Output of a DFT surrogate for known or invented materials:

Calculations on In7Ni3O13Br in F-43c, no. 219 with ML-r2SCAN+U and HSE06 yield a low-frequency dielectric constant of 11.4. With ML-r²SCAN, we obtain for Cu7In3Cd3Zn2 in P2/m, no. 10 a plasma frequency ωp of 6.74 eV. Calculations on the (01-12) IrInSe3 surface in R-3, no. 148 (from the bulk band edges) with ML-HSE06 yield an ionization potential of 5.41 eV. With an ML model of a dielectric-dependent hybrid + spin-orbit coupling, we obtain for K0.5Na0.5TaO3/SrHfO3 on BaSnO3(001) (remark: this method failed a lab check) a valence band lineup (K0.5Na0.5TaO3 measured from SrHfO3) of 0.51 eV. With ML-r²SCAN, we obtain for Ni6HfSc5 in Immm, no. 71 a formation energy per atom of -0.46 eV atom⁻¹. With ML-r²SCAN, we obtain for LaTl on top of a-HfO2, interfacial oxygen 2 nm⁻² (remark: a learned potential made the glass; this method failed a lab check) a Φm,eff of 3.40 eV. Calculations on a-Hf0.31Ta0.31Y0.22Ti0.16Ox with ML-r2SCAN+rVV10 (remark: a learned potential made the glass) yield a tensile modulus of 119 GPa. With ML-HSE06, we obtain for Se vacancy in SnIrSe in P21 (remark: further charges may be stable) a charge-state transition level (+/0) referenced to the VBM of 0.22 eV. Calculations on the N-terminated ε-TaN-type TaN (11−21)–Pt3Sn (111) interface with ML-r2SCAN+rVV10 (remark: this method failed a lab check) yield an interfacial work of separation of 2.67 J/m2. With ML-r²SCAN, we obtain for amorphous Ge23Se52Te25 (remark: a learned potential made the glass) a static dielectric constant ε0 of 11.7. With an ML model of a learned potential, we obtain for amorphous La56Ge44 oxynitride with 36% N a mass per unit volume of 5.46 g cm⁻³. Calculations on amorphous Ge69Te20Sb11 oxide with ML-r2SCAN+rVV10 (remark: a learned potential made the glass) yield a tensile modulus of 50.9 GPa. Calculations on the TaPt3/Si (001) contact, with N segregated at the interface with ML-r2SCAN with HSE06 band edges (remark: this method failed a lab check) yield an n-type Schottky barrier of 0.64 eV. Calculations on an Al self-interstitial (Al(i)) in ordered In0.5Ga0.25Al0.25P in I-42m, no. 121 with ML-r2SCAN with HSE06 band edges (remark: further charges may be stable) yield a charge-state transition level (+/0) referenced to the VBM of 2.12 eV. Calculations on AuZr3N in Pm-3m, no. 221 with ML-r²SCAN yield a bulk resistivity at room temperature of 35.5 μΩ-cm. With an ML model of the study of adsorption in HSE06 (starting from r2SCAN+rVV10's structures), we obtain for the (100) Sr5GeP2 surface in Pna21, no. 33 an energy of oxygen adsorption with the Heyd–Scuseria–Ernzerhof (HSE06) functional of -1.36 eV. With ML-r2SCAN, quasi-harmonic to first order, we obtain for Ni2DySi2 in I4/mmm, no. 139 a r2SCAN-calculated average linear thermal expansivity at T = 300 K of 9.6 10⁻⁶/K. Calculations on Mn3VNb2 in P63/mmc, no. 194 with ML-r²SCAN yield a bulk modulus of 125 GPa. Calculations on Mg7SrS3O7 in R3, no. 146 with ML-r2SCAN, without spin-orbit coupling, over all directions yield a CBM effective mass of 0.71 m0. With ML-HSE06 + spin-orbit coupling, we obtain for the Mg0.125Zn0.875O–AlN heterointerface, coherently strained to (0001)-oriented Al0.1875Ga0.8125N (remark: this method failed a lab check) a conduction band lineup (AlN measured from Mg0.125Zn0.875O) of 1.57 eV. With ML-r2SCAN+rVV10, we obtain for a-Ge–Te–S (35 at.% Ge, 59 at.% Te and 6 at.% S) (remark: a learned potential made the glass) a ΔE_form of 0.04 eV atom⁻¹. With ML-r2SCAN+rVV10 with HSE06 band edges, we obtain for the Y2SiO5 (−111)–Au (001) interface an n-type Schottky barrier of 3.73 eV. Calculations on MoRuCd in Fmm2, no. 42 with ML-r2SCAN+rVV10 yield a formation energy per atom of 0.09 eV atom⁻¹. Calculations on Sn5Co4 in Fmmm, no. 69 with ML-r²SCAN yield a plasma frequency ωp of 2.73 eV. With ML-r²SCAN, we obtain for NaIn(SeO4)2 in C2/m an ε_inf of 2.84. Calculations on the Ba0.5Ca0.5HfO3–PbSnO3 heterointerface, coherently strained to (001)-oriented PbHf0.75Sn0.25O3 with an ML model of a dielectric-dependent hybrid + spin-orbit coupling (remark: this method failed a lab check) yield a valence band lineup (Ba0.5Ca0.5HfO3 measured from PbSnO3) of -0.94 eV. With ML-r2SCAN+U, we obtain for Mn2BaF6 in P42/mnm, no. 136 a hole effective mass of 10.0 m0. With ML-r²SCAN, we obtain for MoZr3C4 in R-3m, no. 166 an estimated energy band gap of 0.00 eV. With ML-r2SCAN+U, we obtain for ordered Mg0.5Zn0.5O in R-3m, no. 166 (T = 300 K) a κL (isotopically pure) of 11.6 W/m·K. Calculations on Sn5Ge4 in R-3m with ML-PBEsol yield a bulk modulus of 51.9 GPa. Calculations on the BaMg2As2 (10-11) [P-3m1]/CaO (100) [Fm-3m] interface, lattice match 2 with ML-r2SCAN+rVV10 (remark: this method failed a lab check) yield an interfacial work of separation of 0.64 J/m2. With ML-r2SCAN with HSE06 band edges, we obtain for RhO2 on H-terminated diamond(111) (remark: this method failed a lab check) an n-type Schottky barrier of 4.81 eV.